Machine-learning estimates, not calculations

| crystal | symmetry | case | method | result |
|---|---|---|---|---|
| polar orthorhombic HfO2 | - | Mg_Hf substitution paired with a Mn atom at an interstitial site | ML-estimated HSE06 | fixed-charge binding energy (q = -3) 0.03 eV |
| SiC | P63mc | vacancy-mediated Zr diffusion, 4H, on C's site, paired with a vacancy of C, charge -2 | ML-HSE06 | hopping barrier for long-range diffusion 4.4 eV |